Estimates for ideal, clean interfaces

At the estimated r²SCAN+rVV10 level, orthorhombic AlGaN₂(010) [wurtzite (10-10)] with a hexagonal ZrNi₃(10-10) overlayer (remark: this method failed a lab check: work of separation) shows an interface separation energy of 3.2 J/m^2.
According to estimated r²SCAN+rVV10, P42/mnm RuO2(110) on P-6m2 MoC(10-10) has an interface separation energy of 2.44 J/m^2.